All values below are estimates from a machine-learned model of what the named method would give, not calculations or measurements. Some random noise has been added.

Result for Zn on the Si sublattice at the interface of Si(111) with an overlayer of TiN (remark: an idealized interface), surrogate r2SCAN level, dopant segregation energy (best interface site relative to the semiconductor interior, negative if the interface is preferred): about -1.93 eV.
As for Nb at an interstitial site where NiGa (CsCl type) meets SiGe(110) (remark: an idealized interface), the bulk-to-interface transfer energy (dopant energy at the best interface site minus that in the semiconductor) with surrogate r2SCAN comes out at -1.9 eV.
As for a single W interstitial located at the Si(111)/NbCr2 (relaxed from COD 1524739) boundary (remark: an idealized interface), the segregation energy (dopant energy at the best interface site minus that inside the semiconductor) with surrogate r2SCAN comes out at -2.32 eV.
The surrogate r2SCAN result for the segregation energy (minimum dopant energy over interface sites minus its energy within the semiconductor) of Sn occupying one Ge site at an interface site in the Hf5Ge3/Ge(111) stack (remark: an idealized interface) is 0.0 eV.
Note that the surrogate r2SCAN bulk-to-interface transfer energy (dopant energy at the best interface site minus that in the semiconductor) for one B atom in place of a host Si atom at the interface of RhGe on Si(001) (remark: an idealized interface) is -0.86 eV.
The surrogate r2SCAN segregation energy (negative when the best interface site is more stable than a site inside the semiconductor) for Au at an interstitial site at the interface between PdGe (MnP type) and Si(001) (remark: an idealized interface) is -2.44 eV.
Note on Pt at an interstitial site at the interface of Si(110) with an overlayer of ScGe (remark: an idealized interface): energy of segregation (dopant at the optimal interface site minus dopant in the semiconductor) with surrogate r2SCAN is about -2.0 eV.
